Learned estimates of DFT results for real and hypothetical materials (not calculations):

ML-r2SCAN with HSE06 band edges predicts that a P dopant on a Si site (P(Si)) in monoclinic Cu2SiSe3 (Cc) (remark: further charges may be stable) has a donor level (1+/0) above E_v of 0.3 eV.

ML-r2SCAN+rVV10 with HSE06 band edges gives a Te dopant on a Si site (Te(Si)) in monoclinic ordered SiSe0.5S1.5 (Cm) (remark: further charges may be stable) a donor level (1+/0) above E_v of 0.7 eV.

ML-DFT-HSE06 predicts that a vanadium dopant on a Mg site in cubic ordered Mg0.25Cd0.75Se (P-43m) (remark: further charges may be stable) has a donor level (1+/0) above E_v of 1.5 eV.

ML-r2SCAN with HSE06 band edges gives a Cl dopant on an O site (Cl(O)) in tetragonal RbKHgO2 (I4mm) (remark: further charges may be stable) a donor level (1+/0) above E_v of 2.0 eV.

ML-DFT-HSE06 predicts that Sb on Te's site in Bi2Te2Se (R-3m) (remark: further charges may be stable) has a donor level (1+/0) above E_v of 0.1 eV.

ML-DFT-HSE06 predicts that a N dopant on an O site (N(O)) in triclinic La2Mo2O9 (P-1) (remark: further charges may be stable) has a donor level (1+/0) above E_v of 2.0 eV.

ML-DFT-HSE06 predicts that P on Ga's site in Ga2NP (I-42d) (remark: further charges may be stable) has a donor level (1+/0) above E_v of 1.5 eV.

ML-r2SCAN with HSE06 band edges predicts that a Te dopant on a Sb site (Te(Sb)) in cubic Ba2InSbO6 (Fm-3m) (remark: further charges may be stable) has a donor level (1+/0) above E_v of 2.6 eV.